compound & symmetry & system & functional & remark & result \\
\hline
Zr3Pd4As4 & Immm & (121) surface & ML-r²SCAN & - & work function 4.3 eV \\
rhombohedral LuMnO$_2$ & #166 & Mg$_{Mn}$ center & ML-r²SCAN with HSE06 band edges & further charges may be stable & transition level above valence band (0/-1) 1.8 eV \\